These calculated values have been blurred a little, so none is exact

When a pair made of an aluminum atom occupying a hafnium lattice site and a zirconium atom occupying a hafnium lattice site in hafnium dioxide (Pca21) is calculated with approximate HSE06, the transition level ε(0/+) measured from the VBM is 0.51 eV.